| Formula | Space group | Method | Result |
|---|---|---|---|
| ScCrO4 | Cmmm | ML-r2SCAN+U | volume magnetization μ0M 0.214 T |
| Sr2IrAlIn | P21/m | ML-r2SCAN | reflectance at a wavelength of 650 nm 53.4 % |